Q: What does ML-r²SCAN+rVV10 give for Sr₃Te₂Br₂ in I2₁3?
A: The cohesion energy is 4.07 eV atom⁻¹.

Task: estimate the ML-r²SCAN+rVV10 result for BaMg₂Al₄Zn₂ in P3̄m1.
Answer: cohesion energy 2.79 eV atom⁻¹

Q: What does ML-r²SCAN+rVV10 give for K₄Ba₄GaBi₅ in P1̄?
A: The cohesion energy is 2.84 eV atom⁻¹.

Q: What does ML-r2SCAN give for MgPt2AuO6 in Cmmm?
A: The cohesion energy is 4.29 eV atom⁻¹.

Task: estimate the ML-r²SCAN+rVV10 result for Li₃Lu₃Pd₄Te₁₄ in P3m1.
Answer: cohesion energy 3.81 eV atom⁻¹

Q: What does ML-r2SCAN give for Ta₄Mo₂ReB₂ in Cmmm?
A: The cohesion energy is 7.54 eV atom⁻¹.

Q: What does ML-r2SCAN give for GeC4H8Cl4 in P-421c?
A: The cohesion energy is 3.75 eV atom⁻¹.

Q: What does ML-r2SCAN give for Si₂Pd₉Ru in P4/mmm?
A: The cohesion energy is 4.60 eV atom⁻¹.

Q: What does ML-r2SCAN give for Y₃Sc₂Al₂ in C2/m?
A: The cohesion energy is 4.21 eV atom⁻¹.

Q: What does ML-r2SCAN give for MgZr17Ag2Rh in R3?
A: The cohesion energy is 5.27 eV atom⁻¹.

Q: What does ML-r2SCAN give for AgAsZrSe₄ in Imma?
A: The cohesion energy is 3.79 eV atom⁻¹.

Task: estimate the ML-r²SCAN+rVV10 result for GeSc₂Te₂F₄ in I4₁/amd.
Answer: cohesion energy 5.09 eV atom⁻¹

Q: What does ML-r2SCAN give for U₄Bi₈Ir₃Au₃ in I4/mcm?
A: The cohesion energy is 4.30 eV atom⁻¹.

Task: estimate the ML-r2SCAN result for Na₂ReF₆ in P4₂/mnm.
Answer: cohesion energy 4.38 eV atom⁻¹

Q: What does ML-r2SCAN give for Nb₁₂In₃Sn in Pmmm?
A: The cohesion energy is 5.57 eV atom⁻¹.

Task: estimate the ML-r2SCAN result for Rb₂LiAlO₃ in C2/m.
Answer: cohesion energy 4.42 eV atom⁻¹

Q: What does ML-r2SCAN give for MgAlH₄F in C2/m?
A: The cohesion energy is 3.11 eV atom⁻¹.

Q: What does ML-r2SCAN give for LiMg₃Ga₈ in P3m1?
A: The cohesion energy is 2.53 eV atom⁻¹.

Task: estimate the ML-r²SCAN+rVV10 result for Sr(O₂)F₃ in P1̄.
Answer: cohesion energy 3.89 eV atom⁻¹

Q: What does ML-r2SCAN give for Mn₂SnSbMo₂S₆O₃ in Pmm2?
A: The cohesion energy is 4.48 eV atom⁻¹.

Q: What does ML-r2SCAN give for La₄Ni₃C₅ in C2/m?
A: The cohesion energy is 5.93 eV atom⁻¹.

Task: estimate the ML-r²SCAN+rVV10 result for La₆GeSe₂S₃ in C2/m.
Answer: cohesion energy 5.88 eV atom⁻¹

Task: estimate the ML-r2SCAN result for La₄Pt₂Bi in Cmcm.
Answer: cohesion energy 5.28 eV atom⁻¹

Q: What does ML-r2SCAN give for TiTaRuCoSb₂ in Pmn2₁?
A: The cohesion energy is 5.33 eV atom⁻¹.

Task: estimate the ML-r²SCAN+rVV10 result for Ca₃AlSb₃ in Pnma.
Answer: cohesion energy 3.69 eV atom⁻¹

Task: estimate the ML-r2SCAN result for Ta5Pb3 in C2/m.
Answer: cohesion energy 5.81 eV atom⁻¹

Task: estimate the ML-r2SCAN result for BaAgMgO3 in P4/nmm.
Answer: cohesion energy 4.51 eV atom⁻¹

Q: What does ML-r2SCAN give for Na₃GdPu₂Se₆ in C2/m?
A: The cohesion energy is 4.25 eV atom⁻¹.

Q: What does ML-r2SCAN give for Ca₂IrTcO₆ in P1̄?
A: The cohesion energy is 5.57 eV atom⁻¹.

Q: What does ML-r2SCAN give for Sr₂CdTcO₆ in P1̄?
A: The cohesion energy is 5.02 eV atom⁻¹.

Task: estimate the ML-r2SCAN result for Sr₁₀LaMg₂Sc₃ in Pbam.
Answer: cohesion energy 2.26 eV atom⁻¹

Q: What does ML-r²SCAN+rVV10 give for PbSnS2 in R3m?
A: The cohesion energy is 3.68 eV atom⁻¹.